orthorhombic lithium lanthanum indium oxide (LiLa4InO8) (Cmmm, no. 65) was studied in ML-r²SCAN+U, where its speed of sound (transverse waves) equals 3.01 km/s.
triclinic Al2SiAg2Ge2S10 (P-1, no. 2) was studied in ML-r²SCAN+rVV10, where its speed of sound (transverse waves) equals 2.10 km/s.
Within ML-r2SCAN, tetragonal sodium tungsten silicide (NaWSi2) (I4/mmm, no. 139) is found to have a speed of sound (transverse waves) of 2.56 km/s.
Within ML-r2SCAN, Hg3Bi2 (R-3m) is found to have a speed of sound (transverse waves) of 0.960 km/s.
Within ML-r2SCAN, ScRu2Al (Immm) is found to have a speed of sound (transverse waves) of 3.21 km/s.
tetragonal Co-Rh-Cu-Al compound CoRh4CuAl2 (P4/mmm, no. 123) was studied in ML-r2SCAN, where its speed of sound (transverse waves) equals 3.23 km/s.
monoclinic palladium platinum antimonide (Pd8Pt2Sb) (C2/m, no. 12) was studied in ML-r2SCAN, where its speed of sound (transverse waves) equals 1.83 km/s.
Within ML-r2SCAN, Co3Au2In (P4/mmm) is found to have a speed of sound (transverse waves) of 1.89 km/s.